Estimated by a model fitted to DFT

{"formula": "c-elemental silicon", "case": "nitrogen substitutional paired with the vanadium interstitial", "xc": "ML-predicted HSE06", "pairing energy (neutral pair from neutral constituents, > 0 is attractive) [eV]": 2.32}
{"formula": "4H-SiC", "case": "complex of Ba substituting for Si and a Sc atom occupying a Si site", "xc": "ML-predicted HSE06", "remark": "shallow levels aren't counted", "transition level above valence band (-2/-3) [eV]": 2.34}